Estimates for ideal, clean interfaces

At the ML-predicted r²SCAN+rVV10 level, Fddd TiSi2(111) on I4/mmm MoSi2(001) shows an ideal work of separation of 2.7 J m⁻².
At the ML-predicted r²SCAN+rVV10 level, Cmcm CaTi2O4 (010) on top of Fm-3m K2S (111) (remark: this method failed a lab check: work of separation) shows an ideal work of separation of 0.5 J m⁻².